ML-r2SCAN predicts that Ba₃P₄O₁₃ [P1̄, No. 2] has a F_vib(200 K) of 73.1 meV atom⁻¹.

ML-r2SCAN predicts that Hf₄OBr₃ [Pm3̄m, No. 221] has a F_vib(200 K) of 2.3 meV atom⁻¹.

ML-r2SCAN gives ZrCaLi₂F₈ [P3m1, No. 156] a F_vib(200 K) of 44.3 meV atom⁻¹.

ML-r²SCAN+rVV10 predicts that RuCu₂GeN₃S [Cm, No. 8] has a F_vib(200 K) of 50.0 meV atom⁻¹.

ML-r2SCAN predicts that Fe₂P₂O₇Cl₂ [P3̄, No. 147] has a F_vib(200 K) of 67.5 meV atom⁻¹.

ML-r2SCAN predicts that V₂ScAgTe₄ [P2₁/m, No. 11] has a F_vib(200 K) of -9.3 meV atom⁻¹.

ML-r2SCAN predicts that BiNbCa₃Ba₂CO₁₁ [P1̄, No. 2] has a F_vib(200 K) of 50.3 meV atom⁻¹.

ML-r2SCAN gives Nb₃Si₄ [Immm, No. 71] a F_vib(200 K) of 37.9 meV atom⁻¹.